# Values estimated by a neural network (not first-principles results)

ML-r²SCAN gives hexagonal intermetallic YPt3Zn2 (P63/mmc, #194) a T_D of 248 K.
ML-r²SCAN predicts that tetragonal barium samarium platinum oxide BaSm2Pt2O7 (P42/mnm, #136) has a T_D of 341 K.
ML-r²SCAN predicts that rhombohedral strontium titanium oxide Sr2TiO5 (R3m, #160) has a T_D of 369 K.
ML-r²SCAN gives rhombohedral intermetallic BaPd4ZnGa2 (R-3m, #166) a T_D of 194 K.
ML-r²SCAN gives trigonal strontium silver terbium fluoride SrAgTbF6 (P312, #149) a T_D of 224 K.
ML-r²SCAN gives Sc6RhZn5 (Cmmm) a T_D of 381 K.
ML-r²SCAN gives orthorhombic intermetallic MnAg3Zn4 (Immm, #71) a T_D of 252 K.
ML-r²SCAN predicts that La4Np3Se (I4/mmm) has a T_D of 180 K.
ML-r²SCAN gives cubic Li4Be3(PO4)3I (P-43n, #218) a T_D of 584 K.
ML-r²SCAN gives hexagonal hafnium aluminum gallium nitride Hf5Al6Ga5N2 (P63mc, #186) a T_D of 415 K.
ML-r²SCAN predicts that tetragonal intermetallic Hf4VZn2Rh (I-4m2, #119) has a T_D of 276 K.
ML-r²SCAN gives cubic strontium aluminum oxide Sr3AlO (Pm-3m, #221) a T_D of 301 K.
ML-r2SCAN+rVV10 gives monoclinic MgSiSe3 (P21/c, #14) a T_D of 237 K.
ML-r²SCAN predicts that orthorhombic silver copper iridium sulfide AgCuIrS3 (Cmcm, #63) has a T_D of 239 K.
ML-r²SCAN gives tetragonal intermetallic Ba5Au2Bi (I4/mcm, #140) a T_D of 115 K.
ML-r²SCAN gives tetragonal intermetallic La2Au3GaAl4 (P-4m2, #115) a T_D of 278 K.
ML-r2SCAN+rVV10 gives monoclinic K2BaGeSeS3 (Cm, #8) a T_D of 214 K.
ML-r²SCAN predicts that Y2CoSn2 (C2/m) has a T_D of 305 K.
ML-r²SCAN predicts that La2Cu3Ga4Al (P-4m2) has a T_D of 338 K.
ML-r2SCAN+U predicts that tetragonal Ba3GeO5 (I4/mcm, #140) has a T_D of 329 K.
ML-r2SCAN+rVV10 gives AgGaGeTe4 (I-4) a T_D of 183 K.
ML-r²SCAN predicts that cubic Li4Al3Ti3O12I (P-43n, #218) has a T_D of 425 K.
ML-r2SCAN+rVV10 gives Zn2Ag2ThSe5 (C2/m) a T_D of 197 K.
ML-r²SCAN predicts that hexagonal lanthanum manganese platinum phosphide La2Mn3Pt9P7 (P-6, #174) has a T_D of 260 K.
ML-r²SCAN predicts that trigonal intermetallic Rh2Pd3Sn (P-3m1, #164) has a T_D of 300 K.
ML-r²SCAN gives hexagonal intermetallic SrInAu2 (P63/mmc, #194) a T_D of 183 K.
ML-r²SCAN gives tetragonal calcium nickel arsenide Ca2NiAs2 (I4/mmm, #139) a T_D of 332 K.
ML-r²SCAN predicts that rhombohedral intermetallic Ti2Zn17 (R-3m, #166) has a T_D of 391 K.
ML-r²SCAN predicts that GdGa16B7O36 (C2/m) has a T_D of 617 K.
ML-r²SCAN predicts that monoclinic barium zirconium tin oxide Ba3ZrSn2O9 (P2/m, #10) has a T_D of 517 K.
ML-r²SCAN gives hexagonal intermetallic MnFeAg (P63/mmc, #194) a T_D of 316 K.
ML-r²SCAN gives monoclinic intermetallic Co2Zn2Ga3 (C2/m, #12) a T_D of 377 K.